# Output of a DFT surrogate for possibly hypothetical materials

With ML-DD-r2SCANH with spin-orbit coupling, we obtain for triclinic Ba2SrMgSi2O8 in P1, no. 1 a predicted bandgap energy of 8.22 eV.